Estimates for ideal, clean interfaces

{"compound": "hexagonal NbAu2(11-20) on top of hexagonal Hf(10-11)", "method": "ML-predicted r2SCAN+rVV10", "ideal work of separation [J/m2]": 4.27}
{"compound": "hexagonal CuS(0001) on top of hcp Er(0001)", "method": "ML-predicted r2SCAN+rVV10", "ideal work of separation [J/m2]": 5.3}
{"compound": "bcc W(110) on top of monoclinic ScTaO4(110)", "method": "ML-predicted r2SCAN+rVV10", "remark": "this method failed a lab check: work of separation", "ideal work of separation [J/m2]": 1.41}
{"compound": "hexagonal Nb3Te4(10-10) on top of α-GaGeTe(0001)", "method": "ML-predicted r2SCAN+rVV10", "remark": "this method failed a lab check: work of separation", "ideal work of separation [J/m2]": 0.52}
{"compound": "fcc Rh(100) on top of cubic LaPb3(100)", "method": "ML-predicted r2SCAN+rVV10", "ideal work of separation [J/m2]": 3.39}
{"compound": "antifluorite Rh2P(100) on top of fcc Pd(110)", "method": "ML-predicted r2SCAN+rVV10", "ideal work of separation [J/m2]": 3.71}
{"compound": "cubic SrHg(110) on top of cubic GaAs(110)", "method": "ML-predicted r2SCAN+rVV10", "remark": "this method failed a lab check: work of separation", "ideal work of separation [J/m2]": 1.45}
{"compound": "β-Mo2N(001) on top of hexagonal NbAu2(11-20)", "method": "ML-predicted r2SCAN+rVV10", "ideal work of separation [J/m2]": 3.49}
{"compound": "rhombohedral LiPb(11-20) on top of cubic NiAl(110)", "method": "ML-predicted r2SCAN+rVV10", "ideal work of separation [J/m2]": 1.52}
{"compound": "Pm-3m Ca3PN(110) on P63/m LaBr3(11-20)", "method": "ML-predicted r2SCAN+rVV10", "ideal work of separation [J/m2]": 0.61}
{"compound": "P63/mmc Ti2AlN(0001) on Pm-3m LaPb3(111)", "method": "ML-predicted r2SCAN+rVV10", "ideal work of separation [J/m2]": 2.79}
{"compound": "Pm-3m YPd3(111) on Fm-3m Pt(111)", "method": "ML-predicted r2SCAN+rVV10", "ideal work of separation [J/m2]": 3.72}
{"compound": "rhombohedral As(0001) on top of monoclinic NbSb2(10-1)", "method": "ML-predicted r2SCAN+rVV10", "ideal work of separation [J/m2]": 0.47}
{"compound": "Au(001)–rutile-structured GeO2(110) interface", "method": "ML-predicted r2SCAN+rVV10", "remark": "this method failed a lab check: a work of adhesion's change between two substrates", "ideal work of separation [J/m2]": 0.76}
{"compound": "Pm-3m BaZrO3(100) on Fm-3m CaS(100)", "method": "ML-predicted r2SCAN+rVV10", "ideal work of separation [J/m2]": 1.48}
{"compound": "Cmcm CrB(010) on Fd-3m ScNi2(111)", "method": "ML-predicted r2SCAN+rVV10", "ideal work of separation [J/m2]": 4.98}
{"compound": "rutile RuO2(101) on top of pyrite CoS2(100)", "method": "ML-predicted r2SCAN+rVV10", "ideal work of separation [J/m2]": 0.66}
{"compound": "β-BaO2H2(001) on top of tetragonal CuGaSe2(101)", "method": "ML-predicted r2SCAN+rVV10", "ideal work of separation [J/m2]": 0.66}
{"compound": "P6/mmm MgB2(10-11) on Fm-3m SnTe(111)", "method": "ML-predicted r2SCAN+rVV10", "remark": "this method failed a lab check: work of separation", "ideal work of separation [J/m2]": 0.91}
{"compound": "bcc Ta(110) on top of orthorhombic SrZrO3(001)", "method": "ML-predicted r2SCAN+rVV10", "remark": "this method failed a lab check: work of separation", "ideal work of separation [J/m2]": 2.28}
{"compound": "trigonal Ti6O(0001) on top of cubic MgPd(111)", "method": "ML-predicted r2SCAN+rVV10", "ideal work of separation [J/m2]": 3.6}
{"compound": "cubic PrB6(111) on top of bcc V(100)", "method": "ML-predicted r2SCAN+rVV10", "ideal work of separation [J/m2]": 3.46}
{"compound": "rock-salt TbN(100) on top of cubic SrTe(100)", "method": "ML-predicted r2SCAN+rVV10", "ideal work of separation [J/m2]": 0.54}
{"compound": "cubic ScS(100) on top of trigonal Ag2F(10-10)", "method": "ML-predicted r2SCAN+rVV10", "ideal work of separation [J/m2]": 1.95}
{"compound": "fcc Pt(111) on top of tetragonal Na2HgO2(110)", "method": "ML-predicted r2SCAN+rVV10", "remark": "this method failed a lab check: work of separation", "ideal work of separation [J/m2]": 1.28}
{"compound": "Ruddlesden-Popper Ba2ZrS4(001) on top of cubic SrF2(111)", "method": "ML-predicted r2SCAN+rVV10", "ideal work of separation [J/m2]": 0.43}
{"compound": "fcc Pt(100) on top of orthorhombic Pt3Ge2(100)", "method": "ML-predicted r2SCAN+rVV10", "ideal work of separation [J/m2]": 3.71}
{"compound": "Fm-3m LaMg3(110) on Ibam SiS2(010)", "method": "ML-predicted r2SCAN+rVV10", "remark": "this method failed a lab check: work of separation", "ideal work of separation [J/m2]": 0.29}
{"compound": "P6222 NbSi2(0001) on R-3 Te4O9(0001)", "method": "ML-predicted r2SCAN+rVV10", "remark": "this method failed a lab check: work of separation", "ideal work of separation [J/m2]": 1.72}
{"compound": "trigonal PtSe2(0001) on top of tetragonal Ca4As2O(001)", "method": "ML-predicted r2SCAN+rVV10", "remark": "this method failed a lab check: work of separation", "ideal work of separation [J/m2]": 0.65}
{"compound": "CaCu5-type ThIr5(10-10) on top of trigonal SrGeTeO6(11-20)", "method": "ML-predicted r2SCAN+rVV10", "remark": "this method failed a lab check: work of separation", "ideal work of separation [J/m2]": 3.56}
{"compound": "Pm-3m HoHg(110) on R-3c NdAlO3(11-20)", "method": "ML-predicted r2SCAN+rVV10", "remark": "this method failed a lab check: work of separation", "ideal work of separation [J/m2]": 1.95}